C10H16Cl2N4 [C2/c] / ML-r²SCAN+rVV10 / hole mass: 5.9 m_e
monolayer GaTe/Fe(110) interface / ML-r²SCAN+rVV10 with HSE06 band edges (remark: this method failed a lab check) / electron barrier: 0.63 eV
AuRh2Sr6 [P-31m] / ML-r²SCAN / bulk modulus: 26.1 GPa
LaAlxLu1−xO3 (x = 0.5)/KTaxNb1−xO3 (x = 0.25) (substrate: SrTiO3(001)) / an ML model of a dielectric-dependent hybrid with spin–orbit coupling (remark: this method failed a lab check) / hole barrier from the first layer into the second: 0.28 eV
amorphous SnO2-Ga2O3-In2O3-WO3 (molar ratio 58.4:20.1:9.7:11.7) / ML-r²SCAN+rVV10 (remark: a learned potential made the glass) / formation energy: -1.87 eV/atom
amorphous Si56Al22Ta22 oxynitride with 30% N / ML-HSE (remark: a learned potential made the glass) / estimated gap with tail states: 3.59 eV
amorphous Al2O3-Ga2O3 (28 mol% Ga2O3, balance Al2O3) / ML-r²SCAN+rVV10 (remark: a learned potential made the glass) / formation energy: -2.86 eV/atom
TiMgO3 [Pnma] / ML-r²SCAN (remark: without LO-TO splitting) / highest zone-center phonon: 795 cm⁻¹
PtCu2Y2Ba3O10 [C2/m] / ML-r²SCAN0 / estimated band gap: 4.28 eV
amorphous Sb48Ge27Te19As6 / ML-HSE (remark: a learned potential made the glass) / estimated gap without tail states: 1.20 eV
Co2P [I4/mmm] / ML-r²SCAN / mean linear thermal expansion at 300 K: 10.1 ppm/K
FeLa2BaS5 [I4/mcm], (101) facet / ML-r²SCAN / surface energy: 0.63 J/m²
monolayer phosphorene/Os(10-10) interface / ML-r²SCAN+rVV10 / unrelaxed work of separation: 5.03 J/m²
AgScCaTe3 [P21/m], calcium on the silver site / ML-r²SCAN+rVV10 with HSE06 band edges (remark: further charges may be stable) / transition level above valence band (+1/0): 0.86 eV
WS2(0001) deposited on Sr2Sn(100) / ML-r²SCAN+rVV10 with HSE06 band edges / valence offset (film less substrate): -1.19 eV
Al2Au3Zn2 [C2/m] / ML-r²SCAN / plasma frequency: 7.01 eV
Ni(111) on LiYF4(112) (scheelite structure) / ML-r²SCAN+rVV10 with HSE06 band edges / electron barrier: 4.21 eV
V8N(100)/InN(10-10) interface / ML-r²SCAN+rVV10 with HSE06 band edges (remark: this method failed a lab check) / electron barrier: -0.75 eV
In6Ga6O23As2 [P321] / ML-r²SCAN+rVV10 / estimated band gap: 1.94 eV
AlVO4 [P1] / ML-r²SCAN+U (remark: without LO-TO splitting) / highest zone-center phonon: 1039 cm⁻¹
Y2Pt2Mg [C2/c] / ML-r²SCAN / plasma frequency: 2.96 eV
Ga2MgSiAs4 [I-42m], magnesium-site iron / ML-HSE (remark: further charges may be stable) / transition level above valence band (+1/0): 0.16 eV
TiCdK2Se4 [I-42m], (001) facet, from the bulk band edges / ML-HSE / ionization energy: 5.24 eV
Cs4TeBr2 [Fd-3m] / ML-r²SCAN / shear modulus: 3.60 GPa